Neural-network predictions for real and hypothetical materials (not simulated directly):

non-crystalline phosphorus tungsten silicon oxide (W/(P+W+Si) = 0.17, Si/(P+W+Si) = 0.08) / ML-r2SCAN with HSE06's shift (remark: a learned potential made the glass; this method failed a lab check) / estimated Tauc gap: 4.38 eV
amorphous Si51Co27Bi22 oxide / ML-r2SCAN with HSE06's shift (remark: a learned potential made the glass; this method failed a lab check) / estimated Tauc gap: 4.32 eV
amorphous Si88Ti12 oxynitride with 46% N / ML-r2SCAN with HSE06's shift (remark: a learned potential made the glass; this method failed a lab check) / estimated Tauc gap: 3.56 eV
non-crystalline titanium strontium oxide (Sr/(Ti+Sr) = 0.11) / ML-r2SCAN with HSE06's shift (remark: a learned potential made the glass; this method failed a lab check) / estimated Tauc gap: 4.08 eV
non-crystalline SiSrBON (18.8 at.% Si, 14.7 at.% Sr, 7.4 at.% B, 50.2 at.% O and 8.9 at.% N) / ML-r2SCAN with HSE06's shift (remark: a learned potential made the glass; this method failed a lab check) / estimated Tauc gap: 5.46 eV
non-crystalline SiZrON (23.8 at.% Si, 10.2 at.% Zr, 62 at.% O and 4 at.% N) / ML-r2SCAN with HSE06's shift (remark: a learned potential made the glass; this method failed a lab check) / estimated Tauc gap: 5.17 eV
amorphous Si71Nb20Zr9 oxide / ML-r2SCAN with HSE06's shift (remark: a learned potential made the glass; this method failed a lab check) / estimated Tauc gap: 4.89 eV
amorphous Fe95Ta5 oxide / ML-r2SCAN with HSE06's shift (remark: a learned potential made the glass; this method failed a lab check) / estimated Tauc gap: 3.86 eV
non-crystalline zirconium hafnium lutetium oxide (Hf/(Zr+Hf+Lu) = 0.42, Lu/(Zr+Hf+Lu) = 0.08) / ML-r2SCAN with HSE06's shift (remark: a learned potential made the glass; this method failed a lab check) / estimated Tauc gap: 5.20 eV
non-crystalline magnesium silicon bismuth oxide (Si/(Mg+Si+Bi) = 0.16, Bi/(Mg+Si+Bi) = 0.15) / ML-r2SCAN with HSE06's shift (remark: a learned potential made the glass; this method failed a lab check) / estimated Tauc gap: 4.06 eV
a-TiAl (atomic ratio Ti:Al = 60:40) / ML-r2SCAN with HSE06's shift (remark: a learned potential made the glass; this method failed a lab check) / estimated Tauc gap: 2.83 eV
non-crystalline Sn–Sb–Se (11 at.% Sn, 27 at.% Sb and 62 at.% Se) / ML-r2SCAN with HSE06's shift (remark: a learned potential made the glass; this method failed a lab check) / estimated Tauc gap: 1.23 eV